Estimated by a model fitted to DFT

| Formula | Method | Remark | Work of separation [J m-2] |
|---|---|---|---|
| K2S(110) (Fm-3m) covered by Nb5Te4(100) (I4/m) | ML-r2SCAN+rVV10 | this method failed a lab check: work of separation | 0.24 |
| Pb(001) on RuO2(101) (rutile structure) | ML-r2SCAN+rVV10 | this method has passed no lab check, and failed one on pairs that react | 1.24 |
| Ca3WO6(010) (P2_1/c) covered by YB2(11-20) (P6/mmm) | ML-r2SCAN+rVV10 | this method failed a lab check: work of separation | 2.41 |
| Ni(001)/Ca-ended CaZrO3(010) stack | ML-r2SCAN+rVV10 | this method failed a lab check: a work of adhesion's change between two substrates | 1.45 |
| BaSi2O5(100) (Pnma) covered by NbB(001) (Cmcm) | ML-r2SCAN+rVV10 | this method failed a lab check: work of separation | 0.75 |
| Mg2SiO4(100) (Pnma) covered by AlNbO4(20-1) (C2/m) | ML-r2SCAN+rVV10 | - | 0.93 |
| AlGaN2(110) (Pmc2_1) [wurtzite (10-10)] covered by Ni3N(11-21) (P6_322) | ML-r2SCAN+rVV10 | this method failed a lab check: work of separation | 2.32 |
| P2/c MgWO4(010) on C2/m In2Ge2O7(010) | ML-r2SCAN+rVV10 | - | 0.75 |
| Pb2OClF(010) (Cmme) covered by CuScO2(11-20) (P6_3/mmc) | ML-r2SCAN+rVV10 | - | 0.56 |
| Ca2Ga2O5(010) (Ima2) covered by YIr2(110) (Fd-3m) | ML-r2SCAN+rVV10 | this method failed a lab check: work of separation | 2.83 |
| K3AuO(110) (Pm-3m) covered by Ba3SiO5(112) (I4/mcm) | ML-r2SCAN+rVV10 | - | 1.21 |
| CuI(110) (F-43m) covered by NdMg2(110) (Fd-3m) | ML-r2SCAN+rVV10 | this method failed a lab check: work of separation | 1.4 |
| YAg(110) (Pm-3m) covered by PtGe2(110) (Pnnm) | ML-r2SCAN+rVV10 | - | 2.25 |
| Fd-3m MgCu2(111) on R-3m HgIn(11-20) | ML-r2SCAN+rVV10 | - | 2.03 |
| Pnma Co2Si(001) on P63/mmc AuSn(0001) | ML-r2SCAN+rVV10 | - | 2.83 |
| Cu2ZnSiS4(010) (Pmn2_1) covered by RuAl(100) (Pm-3m) | ML-r2SCAN+rVV10 | this method failed a lab check: work of separation | 2.4 |